- monolayer GaS in contact with WSi2(110): ML-r²SCAN+rVV10 with HSE06 band edges (remark: this method failed a lab check) electron injection barrier 0.59 eV
- monolayer Bi2Te3 in contact with Td-MoTe2: ML-r²SCAN+rVV10 with HSE06 band edges (remark: this method failed a lab check) electron injection barrier -0.20 eV
- monolayer Bi2Te3 in contact with RuAl(110): ML-r²SCAN+rVV10 with HSE06 band edges (remark: this method failed a lab check) electron injection barrier -0.53 eV
- monolayer SnO in contact with V(110): ML-r²SCAN+rVV10 with HSE06 band edges (remark: this method failed a lab check) electron injection barrier 1.65 eV
- monolayer GeS in contact with HfTe2: ML-r²SCAN+rVV10 with HSE06 band edges (remark: this method failed a lab check) electron injection barrier 1.72 eV
- monolayer HfSe2 on IrTe2: ML-r²SCAN+rVV10 with HSE06 band edges (remark: this method failed a lab check) electron injection barrier 0.30 eV
- monolayer GeS in contact with Ag(100): ML-r²SCAN+rVV10 with HSE06 band edges (remark: this method failed a lab check) electron injection barrier 0.78 eV
- monolayer GeS on CoSi2(111): ML-r²SCAN+rVV10 with HSE06 band edges (remark: this method failed a lab check) electron injection barrier 1.29 eV